Task: estimate the ML-r2SCAN+rVV10 result for the interface between Cr(110) and NiSi(011) (remark: this method failed a lab check).
Answer: work of separation 3.73 J/m²

Task: estimate the ML-r2SCAN+rVV10 result for Co(0001) on VC(110) (rock salt structure) (remark: this method failed a lab check).
Answer: work of separation 4.72 J/m²